Machine-learning estimates, not calculations

{"compound": "2H-AlN", "system": "C_Al substitutional defect with the Ga_Al substitutional defect as its nearest neighbour", "method": "ML-HSE06", "binding energy (positive if they attract) (between neutral defects) [eV]": 0.14}
{"compound": "2H-WS2", "space_group": "P63/mmc", "system": "Al_W-Se_S pair", "method": "surrogate HSE06", "defect-pair binding energy for Al_W(-3) + Se_S(0) → Al_W–Se_S(-3) [eV]": -0.07}